Machine-learning estimates, not calculations

{"compound": "4H-SiC", "system": "single F interstitial immediately neighbouring the Ga_C substitutional defect", "method": "surrogate HSE06", "fixed-charge binding energy for Ga_C(-1) + F_i(-1) → Ga_C–F_i(-2) [eV]": -0.1}